Learned estimates of DFT results for real and hypothetical materials (not first-principles results).

ScTiW2C3 (Cm, #8), (111) facet by ML-RPBE => adsorption energy of O by RPBE -1.83 eV
Ti15HfN16 (P-3m1, #164), (10-10) facet by ML-RPBE => adsorption energy of CO by RPBE -1.09 eV
NaLa2Rh3ScGe3 (P-4m2, #115), (110) facet by ML-DFT-r2SCAN => adsorption energy of H by r2SCAN -0.79 eV
La5GaSe4 (I4/m, #87), (310) facet by ML-DFT-r2SCAN => adsorption energy of O by r2SCAN -1.75 eV
MgPd3 (Pm-3m, #221), (111) facet by an ML model of the study of adsorption in HSE06 (starting from r²SCAN's structures) => adsorption energy of H by HSE06 -0.71 eV
MgRuB (Cmcm, #63), (041) facet by ML-BEEF-vdW, on RPBE's structures => adsorption energy of H by BEEF-vdW -0.56 eV
YCoSn2 (Cmcm, #63), (101) facet by ML-RPBE => adsorption energy of H by RPBE -0.33 eV
Sr6Au2Zn (Fmmm, #69), (111) facet by ML-RPBE => adsorption energy of C by RPBE 3.16 eV
V2TcC (R-3m, #166), (01-15) facet by an ML model of the study of adsorption in HSE06 (starting from r²SCAN's structures) => adsorption energy of H by HSE06 -1.17 eV
YAgPb (P-62m), (11-21) surface by an ML model of the study of adsorption in HSE06 (starting from r²SCAN+rVV10's structures) => adsorption energy of S by HSE06 -2.54 eV
Zr5TaNb6 (P1, #1), (010) facet by ML-RPBE => adsorption energy of Cl by RPBE -2.46 eV
Zr4InGeN2 (P-6m2), (21-30) surface by ML-RPBE => adsorption energy of H by RPBE -0.52 eV
MgCo2As2 (I4/mmm, #139), (001) facet by ML-RPBE => adsorption energy of H by RPBE 0.21 eV
Y7ZrSi16 (P3121, #152), (0001) facet by ML-DFT-r2SCAN => adsorption energy of H by r2SCAN -0.29 eV
LiCuAl2Te4 (I-4), (100) surface by ML-BEEF-vdW, on RPBE's structures => adsorption energy of H by BEEF-vdW 0.01 eV
Ni21C6Sb2 (Fm-3m, #225), (111) facet by ML-RPBE => adsorption energy of Cl by RPBE -0.94 eV
CdLaAlO4 (P212121, #19), (011) facet by an ML model of the study of adsorption in HSE06 (starting from r²SCAN's structures) => adsorption energy of O by HSE06 2.43 eV
Y4Ag2AuSb8 (I-42m, #121), (101) facet by ML-RPBE => adsorption energy of CO by RPBE -0.54 eV
AgZn (C2/m), (10-2) surface by ML-DFT-r2SCAN => adsorption energy of H by r2SCAN 0.17 eV
BaAu (P63/mmc, #194), (10-10) facet by ML-RPBE => adsorption energy of N by RPBE 0.82 eV
Ti2GaN (P63/mmc, #194), (10-10) facet by ML-RPBE => adsorption energy of O by RPBE -1.74 eV
Nb4Te2Mo21S28 (P1, #1), (001) facet by ML-RPBE => adsorption energy of H by RPBE 0.01 eV
GeRh2 (Immm, #71), (110) facet by ML-RPBE => adsorption energy of O by RPBE 0.89 eV
MgPd2In (Fm-3m, #225), (110) facet by ML-RPBE => adsorption energy of H by RPBE -0.23 eV